Estimated by a model fitted to DFT

Crystal  Method  Remark  Work of separation [J/m²]
TiW(110) [bcc (110)] on InGaP2(112) [zincblende (110)]  ML-r²SCAN+rVV10  this method failed a lab check: work of separation  3